Machine-learning estimates for possibly hypothetical materials (not simulated directly).

- β-AlIn0.25Ga0.75O3/β-Al0.25In0.25Ga1.5O3 heterojunction on β-Al0.5Ga1.5O3(010): an ML model of a dielectric-dependent hybrid+SOC (remark: this method failed a lab check) hole barrier from the first layer into the second -0.1 eV
- Ba2Y6Ag3 (P-62m): ML-r²SCAN energy of formation -0.1 eV per atom
- La3Al12Fe3Os5Pt (P3m1): ML-r²SCAN shear modulus 68 GPa
- orthorhombic Y3SiN2 (Pmmn, #59): ML-r²SCAN energy of formation -1.4 eV per atom
- hexagonal cesium chromium sulfide Cs3CrS5 (P63/mcm, #193): ML-r²SCAN+rVV10 plasma frequency 1.4 eV
- ZnS0.4375Se0.5625/ZnS0.6875Se0.3125 on Ge(110): ML-HSE06+SOC (remark: this method failed a lab check) electron barrier from the first layer into the second 0.0 eV
- GaAs (110) contacted by Mg2Y: ML-r²SCAN interface energy -1.3 J/m²
- orthorhombic Y7In23FeSe42S4 (Pmm2, #25): ML-r²SCAN shear modulus 16 GPa